melt-quenched amorphous MgSiNbOx (Mg:Si:Nb = 60:28:12) was studied in ML-r²SCAN (remark: a learned potential made the glass), where its static dielectric constant ε_0 equals 10.
melt-quenched amorphous Co–W–Mg–H (21 at.% Co, 7 at.% W, 6 at.% Mg and 66 at.% H, 1.810 g/cm3) was studied in ML-r²SCAN (remark: a learned potential made the glass), where its static dielectric constant ε_0 equals 11.
melt-quenched amorphous TeNbGeBiOx (Te:Nb:Ge:Bi = 46:41:10:3) was studied in ML-r²SCAN (remark: a learned potential made the glass), where its static dielectric constant ε_0 equals 23.
Within ML-r²SCAN, amorphous Mg75Sn14S11 oxide (remark: a learned potential made the glass) is found to have a static dielectric constant ε_0 of 11.
Within ML-r²SCAN, amorphous Si69Hf31 oxide (remark: a learned potential made the glass) is found to have a static dielectric constant ε_0 of 6.4.
amorphous Hf66Zr24Al10 oxynitride with 53% N was studied in ML-r²SCAN (remark: a learned potential made the glass), where its static dielectric constant ε_0 equals 25.
melt-quenched amorphous AlZnSiOx (Al:Zn:Si = 55:41:4) was studied in ML-r²SCAN (remark: a learned potential made the glass), where its static dielectric constant ε_0 equals 10.
melt-quenched amorphous Ba–Se–S (9 at.% Ba, 61 at.% Se and 30 at.% S) was studied in ML-r²SCAN (remark: a learned potential made the glass), where its static dielectric constant ε_0 equals 9.
Within ML-r²SCAN, melt-quenched amorphous NbGaOx (Nb:Ga = 81:19) (remark: a learned potential made the glass) is found to have a static dielectric constant ε_0 of 20.
melt-quenched amorphous Si-B-La-Al-O-N (cation ratio Si:B:La:Al = 37:24:21:18, N/(N+O) = 0.18) was studied in ML-r²SCAN (remark: a learned potential made the glass), where its static dielectric constant ε_0 equals 10.
melt-quenched amorphous SnBiInZnOx (Sn:Bi:In:Zn = 39:35:13:13) was studied in ML-r²SCAN (remark: a learned potential made the glass), where its static dielectric constant ε_0 equals 19.
amorphous Si91Mg9 at 2.267 g/cm³ was studied in ML-r²SCAN (remark: a learned potential made the glass), where its static dielectric constant ε_0 equals 16.
Within ML-r²SCAN, melt-quenched amorphous Co–Ge–Te–Se (10 at.% Co, 30 at.% Ge, 25 at.% Te and 35 at.% Se) (remark: a learned potential made the glass) is found to have a static dielectric constant ε_0 of 16.
melt-quenched amorphous Si-B-Ca-O-N (cation ratio Si:B:Ca = 71:21:8, N/(N+O) = 0.27) was studied in ML-r²SCAN (remark: a learned potential made the glass), where its static dielectric constant ε_0 equals 5.5.
melt-quenched amorphous Zr-Al-La-O-N (cation ratio Zr:Al:La = 74:18:8, N/(N+O) = 0.59) was studied in ML-r²SCAN (remark: a learned potential made the glass), where its static dielectric constant ε_0 equals 26.
Within ML-r²SCAN, melt-quenched amorphous B₀.₄₇₁C₀.₅₂₉:H (32 at.% H, 1.795 g/cm3) (remark: a learned potential made the glass) is found to have a static dielectric constant ε_0 of 8.